Estimated by a model fitted to DFT

Q: What does ML-r2SCAN+rVV10 give for bcc Mo (100) on an ε-Cu₁₅Si₄ (100) substrate?
A: The work of separation is 4.15 J/m².

Task: estimate the ML-r2SCAN+rVV10 result for hexagonal Mg (101̄1) on a rock-salt TbAs (100) substrate.
Answer: work of separation 1.2 J/m²

Task: estimate the ML-r2SCAN+rVV10 result for I41/amd CaCrO4(100) on I-42d MgGeAs2(100).
Answer: work of separation 0.6 J/m²

Task: estimate the ML-r2SCAN+rVV10 result for tetragonal NiSi₃P₄ (102) on a cubic BeS (110) substrate.
Answer: work of separation 0.25 J/m²

Task: estimate the ML-r2SCAN+rVV10 result for Pm-3m NiAl(110) on I4/mmm Y2BiO2(001).
Answer: work of separation 2.67 J/m²

Q: What does ML-r2SCAN+rVV10 give for Pmmn RuB2(110) on P-3m1 Ta2C(0001)?
A: The work of separation is 5.76 J/m².

Q: What does ML-r2SCAN+rVV10 give for cubic LaRh₂ (110) on a cubic Fe (110) substrate?
A: The work of separation is 3.49 J/m².

Q: What does ML-r2SCAN+rVV10 give for hexagonal ScB₂ (112̄0) on an orthorhombic SrZnO₂ (001) substrate (remark: this method failed a lab check: work of separation)?
A: The work of separation is 2 J/m².

Q: What does ML-r2SCAN+rVV10 give for a film of K (110) on layered boron nitride-type BN (0001) (remark: this method failed its lab check)?
A: The work of separation is 0.2 J/m².

Task: estimate the ML-r2SCAN+rVV10 result for R-3 NaBiO3(0001) on Fm-3m K2SiF6(111).
Answer: work of separation 0.6 J/m²

Q: What does ML-r2SCAN+rVV10 give for P6/mmm YCu5(0001) on P-3m1 Ag2BaS2(10-11) (remark: this method failed a lab check: work of separation)?
A: The work of separation is 1.31 J/m².

Q: What does ML-r2SCAN+rVV10 give for tetragonal VNi₃ (001) on a trigonal ThCu₂P₂ (0001) substrate (remark: this method failed a lab check: work of separation)?
A: The work of separation is 2.91 J/m².

Q: What does ML-r2SCAN+rVV10 give for P42/mnm Ti2N(110) on Cmcm ScGe(010)?
A: The work of separation is 2.55 J/m².

Q: What does ML-r2SCAN+rVV10 give for cubic NbC (100) on a cubic RbCl (110) substrate (remark: this method failed a lab check: work of separation)?
A: The work of separation is 0.41 J/m².

Q: What does ML-r2SCAN+rVV10 give for fcc Pt (110) on a L12 NbRh₃ (100) substrate?
A: The work of separation is 5.67 J/m².

Task: estimate the ML-r2SCAN+rVV10 result for hexagonal TaSi₂ (101̄1) on an orthorhombic HfTe₅ (010) substrate.
Answer: work of separation 0.99 J/m²

Task: estimate the ML-r2SCAN+rVV10 result for a film of Mg (0001) on C-terminated Ti₃AlC (111) (remark: this method has passed no lab check, and failed one on pairs that react).
Answer: work of separation 2.53 J/m²

Task: estimate the ML-r2SCAN+rVV10 result for P-3m1 La2O3(0001) on P-3m1 Mg3Sb2(10-11).
Answer: work of separation 0.87 J/m²

Q: What does ML-r2SCAN+rVV10 give for Fm-3m Ac(111) on P-3m1 SnSe2(0001) (remark: this method failed a lab check: work of separation)?
A: The work of separation is 2.79 J/m².

Task: estimate the ML-r2SCAN+rVV10 result for antifluorite Rh₂P (100) on a cubic SrMnO₃ (100) substrate (remark: this method failed a lab check: work of separation).
Answer: work of separation 3.35 J/m²

Q: What does ML-r2SCAN+rVV10 give for Fm-3m Al(111) on P6/mmm LaZn5(11-21)?
A: The work of separation is 2.01 J/m².

Task: estimate the ML-r2SCAN+rVV10 result for bcc Na (100) on an orthorhombic Ba₃P₄ (110) substrate (remark: this method failed a lab check: work of separation).
Answer: work of separation 0.52 J/m²

Q: What does ML-r2SCAN+rVV10 give for orthorhombic VB (010) on a kagome CoSn (101̄0) substrate?
A: The work of separation is 3.76 J/m².

Task: estimate the ML-r2SCAN+rVV10 result for hexagonal WN (0001) on a cubic LaB₆ (111) substrate.
Answer: work of separation 5.07 J/m²